Formula	Method	Remark	Barrier height ΦBn [eV]
film of RhSb on c-BN(001)	ML-r2SCAN with HSE06 band edges	this method failed a lab check	3.5
film of Y3Si5 on c-BN(001)	ML-r2SCAN with HSE06 band edges	this method failed a lab check	3.3
ZrGe on β-Ga2O3(001)	ML-r2SCAN with HSE06 band edges	this method failed a lab check	0.0
film of Ti3Ga on AlGaSb2(110)	ML-r2SCAN with HSE06 band edges	this method failed a lab check	0.4
NbNi3 on Si(001), with segregated Zr	ML-r2SCAN with HSE06 band edges	this method failed a lab check	0.4
film of ScRh3 on aluminum arsenide (001)	ML-r2SCAN with HSE06 band edges	this method failed a lab check	0.7
film of vanadium diantimonide on gallium phosphide (100)	ML-r2SCAN with HSE06 band edges	this method failed a lab check	1.3
Pd on Si(001), with segregated H	ML-r2SCAN with HSE06 band edges	this method failed a lab check	0.6
CaAu5 on 6H-SiC(000-1)	ML-r2SCAN with HSE06 band edges	this method failed a lab check	0.9
RhPb2 on ZnTe(110)	ML-r2SCAN with HSE06 band edges	this method failed a lab check	1.2
film of ruthenium diboride on InAlP2(110)	ML-r2SCAN with HSE06 band edges	this method failed a lab check	1.0
film of zirconium digermanide on germanium(110)	ML-r2SCAN with HSE06 band edges	this method failed a lab check	0.6
film of VZn3 on silicon(111)	ML-r2SCAN with HSE06 band edges	this method failed a lab check	0.5
film of HfCo2 on gallium nitride (000-1)	ML-r2SCAN with HSE06 band edges	this method failed a lab check	1.0
film of RhSn on AlGaSb2(110)	ML-r2SCAN with HSE06 band edges	this method failed a lab check	0.4
ZrW2 on 6H-SiC(000-1)	ML-r2SCAN with HSE06 band edges	this method failed a lab check	1.4